## MgCaSe$_2$ (space group I$\bar{4}$2d), (101) face, from the bulk band edges
ML-HSE06 results
valence band maximum below the vacuum level: 6.10 eV

## KFeV$_2$O$_7$ (space group P$\bar{1}$), (001) face, from the bulk band edges
ML-r²SCAN+U results
valence band maximum below the vacuum level: 6.47 eV

## La$_3$Ti$_3$Nb$_4$CuO$_{22}$ (space group Pc), (110) face, from the bulk band edges
ML-HSE06 results
valence band maximum below the vacuum level: 7.65 eV

## MgMo$_2$O$_5$ (space group Cmcm), (101) face, from the bulk band edges
ML-HSE06 results
valence band maximum below the vacuum level: 5.29 eV